Predictions of a model fitted to DFT for materials that may not exist.

At the ML-r²SCAN level, Sr2ZnUO6 in P21/c, No. 14 shows a mean lattice thermal conductivity with one isotope of each element at 300 K by the Boltzmann equation in r2SCAN of 2.49 W/(m K). At the ML model of a learned potential level, amorphous Se80Y20 oxynitride with 30% N shows a density of 4.13 g/cm³. According to ML-r2SCAN+rVV10, the (310) surface of LiBiCl4 in Iba2 has an ionization potential of 7.54 eV. At the ML-r2SCAN+rVV10 level, the (201) surface of La2BiSb in P4/mmm shows a surface energy of 0.81 J/m². According to ML-r2SCAN+rVV10 with HSE06 band edges, a missing fluorine atom (VF) in BaPbF4 in P4/nmm, No. 129 (growth conditions giving the lowest defect formation energy) (remark: further charges may be stable) has a formation energy with Fermi level in mid gap of -0.16 eV. At the ML-r2SCAN+rVV10 with HSE06 band edges level, P6/mmm YSi2(10-10) on P-3m1 La2O3(0001) (remark: this method failed a lab check) shows an electron barrier of 1.87 eV. According to ML-r2SCAN+rVV10, the Zr4MgN4 (100) surface in I4/m, No. 87 has a surface energy of 2.01 J/m². According to ML-r²SCAN, ZnPt5Nb6O26 in P63/m, No. 176 has an estimated band gap of 1.69 eV. According to ML-r²SCAN, a crystalline Hf3VC4 electrode on ZrO2, with 4.5 O/nm² at the interface (remark: a learned potential made the glass; this method failed a lab check) has an effective work function of 3.54 eV. According to ML-r²SCAN, the Ni2BaP (001) surface in Pnma, No. 62 has a surface energy of 0.76 J/m². According to ML-r2SCAN with HSE06 band edges, a zinc-on-gallium substitution (ZnGa) in SrGa2Ge2O8 in P21/c, No. 14 (remark: further charges may be stable) has a transition level above valence band (0/-1) of 2.10 eV. According to ML-r²SCAN, Zr2Pd2Zn3 in C2/m, No. 12 has a shear modulus of 51 GPa. At the ML-RPBE level, the MgPd6Zn5 (221) surface in Cmmm, No. 65 shows an adsorption energy of H by RPBE of -0.19 eV. At the ML-r²SCAN level, a Co3W electrode on Al2O3, with 4.5 O/nm² at the interface (remark: a learned potential made the glass; this method failed a lab check) shows an effective work function of 4.98 eV. According to an ML model of a dielectric-dependent hybrid with spin–orbit coupling, Sr0.5Ba0.5HfO3/Ba0.5Pb0.5Zr0.75Ge0.25O3, coherently strained to (001)-oriented SrTiO3 (remark: this method failed a lab check) has a hole barrier from the first layer into the second of -1.00 eV. According to ML-r2SCAN+rVV10, Os(0001) deposited on BeAl2O4(101) (remark: this method failed a lab check) has a work of separation of 1.43 J/m².